Machine-learning estimates, not calculations

With surrogate HSE06, we obtain for Sr occupying one B site directly beside the P-on-B substitution in h-BN [P63/mmc] a complex binding energy for total charge -1 of 1.16 eV.
With surrogate HSE06, we obtain for one Zn atom in place of a host Ga atom adjacent to Y occupying one Ga site in β-Ga2O3 a neutral-state association energy of 0.09 eV.
Calculations on the C_Al-Sc_Al complex in wurtzite AlN with surrogate HSE06 yield an association energy for C_Al(-1) + Sc_Al(0) → C_Al–Sc_Al(-1) of 0.7 eV.
With surrogate HSE06, we obtain for Ge on Sc's site next to Y on Sc's site in cubic Sc2O3 [Ia-3] a complex binding energy for total charge -1 of 0.17 eV.
With ML-predicted HSE06, we obtain for a nearest-neighbor pair of interstitial oxygen and an extra, interstitial nitrogen atom in diamond-cubic Ge [Fd-3m] an equilibrium binding energy at mid-gap of 1.24 eV.
With estimated HSE06, we obtain for the first-neighbour pair formed by an interstitial Cr atom and the Fe interstitial in zinc-blende GaAs an energy released by the reaction Cr_i(+1) + Fe_i(0) → Cr_i–Fe_i(+1) of 0.41 eV.
Calculations on interstitial C in the first coordination shell of the Be_In substitutional defect in cubic InP [F-43m] with ML-estimated HSE06 yield a pair binding energy (Be_In(-1) + C_i(0) → Be_In–C_i(-1)) of 0.83 eV.
With ML-HSE06, we obtain for the Ba_Ga-In_Ga pair in wurtzite GaN [P63mc] a binding energy with the Fermi level at mid-gap of -0.04 eV.
Calculations on a single Nb atom replacing Hf next to substitutional Zr on the Hf site in monoclinic HfO2 with ML-predicted HSE06 yield a binding energy (positive if they attract) (between neutral defects) of 0 eV.
With ML-HSE06, we obtain for the nearest-neighbour configuration of Al substituting for Hf and Cu substituting for Zr in HfZrO4 [Pc] (an ordered alloy) a neutral-state association energy of 1.24 eV.
Calculations on one Ga atom in place of a host Al atom immediately neighbouring substitutional Ni on the Al site in θ-Al2O3 with surrogate HSE06 yield a binding energy, neutral complex from neutral partners of -0.06 eV.
Calculations on barium at a silicon site paired with an extra, interstitial fluorine atom in α-quartz SiO2 with estimated HSE06 yield a binding energy of the -3 complex of -0.48 eV.
With estimated HSE06, we obtain for a single N interstitial next to the F-on-Si substitution in silicon a binding energy (positive if they attract) (Fermi level at the conduction band's bottom) of 2.42 eV.
Calculations on the Ge_Si-Sb_C pair in 4H-SiC with ML-HSE06 yield a neutral-state association energy of -0.14 eV.
With surrogate HSE06, we obtain for the Fe_Ti-H_i pair in rutile (TiO2) a binding energy when E_F lies at the host's own trapped hole's level of 0.05 eV.
With ML-HSE06, we obtain for Cu on W's site next to Sr on W's site in 2H-WS2 a binding energy for Cu_W(-1) + Sr_W(-1) → Cu_W–Sr_W(-2) of 0.91 eV.
With ML-predicted HSE06, we obtain for substitutional Sn on the Zn site and Hf occupying one Zn site on neighbouring sites in wurtzite ZnO a defect-pair binding energy for Hf_Zn(+2) + Sn_Zn(+2) → Hf_Zn–Sn_Zn(+4) of -1.64 eV.
Calculations on the nearest-neighbour pair of substitutional N on the O site and the Zr-on-Ce substitution in fluorite CeO2 with ML-estimated HSE06 yield a binding energy with the Fermi level at mid-gap of 0.41 eV.
With surrogate HSE06, we obtain for substitutional P on the N sublattice beside Li substituting for Si in β-Si3N4 a binding energy (positive if they attract) (Li_Si(+1) + P_N(+2) → Li_Si–P_N(+3)) of 6.94 eV.
Calculations on N on C's site next to interstitial Li in diamond (C) with ML-predicted HSE06 yield a Fermi-level-dependent binding energy at the valence band's top of -0.99 eV.
Calculations on the first-neighbour pair formed by a vacancy left by a missing O atom and the Mg monovacancy in rock-salt MgO with ML-estimated HSE06 yield a Fermi-level-dependent binding energy at the conduction band's bottom of 0.02 eV.
With surrogate HSE06, we obtain for the Ta_La-Ti_La pair in rhombohedral LaAlO3 [R-3c] a stabilization energy of the pair in Ta_La(+2) + Ti_La(+1) → Ta_La–Ti_La(+3) of 0.19 eV.
Calculations on Re at a site normally held by Si as a nearest neighbour of substitutional Nb on the Si site in hafnon, HfSiO4 with surrogate HSE06 yield a binding energy (positive if they attract) (Nb_Si(+1) + Re_Si(+1) → Nb_Si–Re_Si(+2)) of -0.08 eV.
Calculations on the 1NN complex of the Ga_Zr substitutional defect with the S_O substitutional defect in zircon (ZrSiO4) with ML-predicted HSE06 yield a charge-conserving binding energy for Ga_Zr(0) + S_O(+4) → Ga_Zr–S_O(+4) of 2.48 eV.